Approximate values from a learned model (not calculations):

With ML-r²SCAN with HSE06's shift, we obtain for amorphous As16Nb14Se46Te24 (remark: a learned potential made the glass; this method failed a lab check) an estimated Tauc gap of 1.1 eV.